Compound	Symmetry	Method	Result
Ba3(BSe3)P	P63/mmc	ML-r²SCAN shifted to the HSE06 gap	birefringence at long wavelengths 0.130
LiSnV3O9	#2	ML-r2SCAN	refractive index 2.28